Surrogate-model predictions

Calculations on half-Heusler NdPdBi(110) with a cubic LaH2(110) overlayer with surrogate r²SCAN+rVV10 (remark: this method failed a lab check: work of separation) yield a work of separation per unit area of 1.43 J/m². With surrogate r²SCAN+rVV10, we obtain for ilmenite-type CaSnO3(0001) with a cubic CoAl2O4(111) overlayer a work of separation per unit area of 1.16 J/m². With surrogate r²SCAN+rVV10, we obtain for I4/mmm Gd2BiO2(101) on Pnma PdGe(011) a work of separation per unit area of 1.15 J/m². Calculations on Au(001)/B-terminated aluminium diboride-structured AlB2(0001) with surrogate r²SCAN+rVV10 (remark: this method has passed no lab check, and failed one on pairs that react) yield an interface separation energy of 2.12 J/m².